Estimates for ideal, clean interfaces

When I4/mcm Ta5Si3(101) on P3221 SiO2(10-10) is calculated with ML-estimated r2SCAN+rVV10 (remark: this method failed a lab check: work of separation), the work of separation is 3.26 J/m².
We ran ML-estimated r2SCAN+rVV10 on MAX-phase Ti$_{2}$AlN (0001) grown on CrB-type NiB (010) and found that its work of separation is 4.78 J/m².